Learned estimates of DFT results for materials that may not exist (not simulated directly):

[ML-r2SCAN+rVV10] tetragonal CdCu2S8Si2Sn (P-42m), (001) surface: ionization energy = 5.49 eV
[ML-r2SCAN+rVV10] K3BiS3 (P213), (100) surface: ionization energy = 4.34 eV
[ML-r2SCAN+U+rVV10] rhombohedral B2LiMn7O17V3 (R-3), (01-12) surface: ionization energy = 4.54 eV
[ML-r²SCAN] orthorhombic Ge2O7S (Pmn2_1), (100) surface: ionization energy = 8.75 eV
[ML-r2SCAN+rVV10] orthorhombic GaS3Y (Ama2), (110) surface: ionization energy = 6.65 eV
[ML-r²SCAN] orthorhombic BaO8S2Sr (Pmmn), (011) surface: ionization energy = 6.45 eV
[ML-r²SCAN] Li2PO3Cl (R-3), (11-20) surface: ionization energy = 7.51 eV
[ML-r2SCAN+rVV10] YScSiGeN6 (P3), (10-13) surface: ionization energy = 4.89 eV
[ML-r2SCAN+rVV10] orthorhombic Cs2F4Sr (Pbam), (111) surface: ionization energy = 5.94 eV
[ML-r²SCAN] monoclinic SiO2 (silicon dioxide) (P2_1/c), (011) surface: ionization energy = 7.70 eV
[ML-r²SCAN] monoclinic O5Sr2U (P2_1/c), (102) surface: ionization energy = 5.06 eV
[ML-r²SCAN] Zn5O4S (P63/mmc), (0001) surface: ionization energy = 6.01 eV
[ML-r2SCAN+rVV10] SrLaAg3Se3S2 (Pna21), (110) surface: ionization energy = 4.98 eV
[ML-r2SCAN+rVV10] BaMgS2 (Pnma), (100) surface: ionization energy = 5.32 eV
[ML-r2SCAN+rVV10] triclinic B3CsMg4N6 (P-1), (100) surface: ionization energy = 3.00 eV
[ML-r²SCAN] Li3LaSb2 (P-3m1), (0001) surface: ionization energy = 3.38 eV
[ML-r²SCAN] monoclinic Br2Cl4La3N9Si6 (P2_1), (101) surface: ionization energy = 6.16 eV
[ML-r²SCAN] monoclinic AgLaMgO6W (C2/m), (001) surface: ionization energy = 5.21 eV
[ML-r²SCAN] monoclinic CaScTe4Y (P2/m), (111) surface: ionization energy = 5.15 eV
[ML-r²SCAN] monoclinic CeO6Te2 (P2_1/c), (100) surface: ionization energy = 6.77 eV
[ML-r²SCAN] CdGaSiAs3 (P21), (100) surface: ionization energy = 5.23 eV
[ML-r²SCAN] Sr2Zr5N8 (C2/m), (001) surface: ionization energy = 2.06 eV
[ML-r²SCAN] monoclinic Al2Au2S3Se (C2), (10-1) surface: ionization energy = 6.15 eV
[ML-r²SCAN] orthorhombic AcHS (Pnma), (201) surface: ionization energy = 5.07 eV